Estimates for ideal, clean interfaces

At the ML-r2SCAN+rVV10 level, bcc chromium(100) grown on zinc-blende aluminum antimonide (110) (remark: this method failed a lab check: work of separation) shows a work of separation of 1.94 J/m².

According to ML-r2SCAN+rVV10, cubic Co2MnSi(110) grown on monoclinic Ba3P14(010) (remark: this method failed a lab check: work of separation) has a work of separation of 1.65 J/m².

According to ML-r2SCAN+rVV10, hexagonal samarium(0001) grown on cubic dysprosium dihydride (111) has a work of separation of 1.87 J/m².

At the ML-r2SCAN+rVV10 level, P63/mcm Sc5Si3(0001) on R-3m Bi2Te3(0001) (remark: this method failed a lab check: work of separation) shows a work of separation of 2.08 J/m².

According to ML-r2SCAN+rVV10, titanium monosilicide (210) covered by lead(001) (remark: this method has passed no lab check, and failed one on pairs that react) has a work of separation of 1.13 J/m².

At the ML-r2SCAN+rVV10 level, bcc chromium(110) grown on cubic scandium arsenide (100) shows a work of separation of 2.47 J/m².

At the ML-r2SCAN+rVV10 level, Pt3Sn(111) on MgO(110) (rock salt structure) (remark: this method failed a lab check: a work of adhesion's change between two substrates) shows a work of separation of 1.8 J/m².

At the ML-r2SCAN+rVV10 level, Cmcm YSi(111) on P42/n Zr3Ge(100) shows a work of separation of 2.47 J/m².

According to ML-r2SCAN+rVV10, marcasite-type nickel diantimonide (010) grown on C15 YPt2(100) has a work of separation of 2.36 J/m².

According to ML-r2SCAN+rVV10, hexagonal rhenium(0001) grown on kagome CoSn(20-21) has a work of separation of 3.64 J/m².

At the ML-r2SCAN+rVV10 level, orthorhombic Cu3Sn(021) grown on cubic TaIr3(100) shows a work of separation of 3.78 J/m².

According to ML-r2SCAN+rVV10, tetragonal Ti5Te4(110) grown on hexagonal niobium diboride (10-11) has a work of separation of 1.25 J/m².

According to ML-r2SCAN+rVV10, Cmcm HfGe2(010) on F-43m BAs(110) (remark: this method failed a lab check: work of separation) has a work of separation of 2 J/m².

At the ML-r2SCAN+rVV10 level, R-3c GaF3(01-12) on R-3m RbErO2(10-14) shows a work of separation of 0.72 J/m².

According to ML-r2SCAN+rVV10, cubic lithium antimonide (110) grown on c-BN(110) has a work of separation of 0.88 J/m².

At the ML-r2SCAN+rVV10 level, Fm-3m LaMg3(110) on P4/mmm MnGa(001) shows a work of separation of 2.46 J/m².

At the ML-r2SCAN+rVV10 level, zinc aluminate (001) covered by scandium(0001) (remark: this method failed a lab check: a work of adhesion's change between two substrates) shows a work of separation of 1.89 J/m².

According to ML-r2SCAN+rVV10, tantalum nitride (11-20) [P-62m] grown on cubic LaZn(110) has a work of separation of 2.72 J/m².

According to ML-r2SCAN+rVV10, cubic scandium monoselenide (100) grown on hexagonal ruthenium(10-11) has a work of separation of 2.61 J/m².

According to ML-r2SCAN+rVV10, fcc palladium(111) grown on cation-ordered rock-salt lithium orthoniobate (110) (remark: this method failed a lab check: work of separation) has a work of separation of 0.95 J/m².

At the ML-r2SCAN+rVV10 level, P-6m2 LiPd(0001) on P-62m Pd2Si(11-21) shows a work of separation of 2.88 J/m².

According to ML-r2SCAN+rVV10, cubic sodium selenide (110) grown on cubic SiGe(110) has a work of separation of 0.77 J/m².

At the ML-r2SCAN+rVV10 level, Hf-ended hafnium diboride (0001) covered by gallium(010) (remark: this method has passed no lab check, and failed one on pairs that react) shows a work of separation of 3.68 J/m².

At the ML-r2SCAN+rVV10 level, Pm-3m TiIr3(100) on Cmcm ZrGe2(001) shows a work of separation of 4.3 J/m².

At the ML-r2SCAN+rVV10 level, tetragonal Ir3Si(001) grown on rhombohedral magnesium titanate (01-12) (remark: this method failed a lab check: work of separation) shows a work of separation of 1.98 J/m².

At the ML-r2SCAN+rVV10 level, R-3m PdCoO2(0001) on Pnma LaBO3(100) (remark: this method failed a lab check: work of separation) shows a work of separation of 1.84 J/m².

At the ML-r2SCAN+rVV10 level, N-ended Ti3AlN(001) covered by CuAu(101) (remark: this method has passed no lab check, and failed one on pairs that react) shows a work of separation of 2.47 J/m².

At the ML-r2SCAN+rVV10 level, Fm-3m Co(100) on Fm-3m Mg2Sn(111) (remark: this method failed a lab check: work of separation) shows a work of separation of 1.87 J/m².

At the ML-r2SCAN+rVV10 level, cubic ScPt3(100) grown on tetragonal Si3Ge(210) [diamond structure (310)] (remark: this method failed a lab check: work of separation) shows a work of separation of 3.85 J/m².

At the ML-r2SCAN+rVV10 level, tetragonal hafnium dihydride (112) grown on cubic HoTl(100) shows a work of separation of 2.34 J/m².

According to ML-r2SCAN+rVV10, monoclinic Pd5B2(100) grown on hexagonal palladium silicide (11-21) has a work of separation of 2.98 J/m².

At the ML-r2SCAN+rVV10 level, tetragonal CoGa3(111) grown on hexagonal AuSn(0001) shows a work of separation of 2.24 J/m².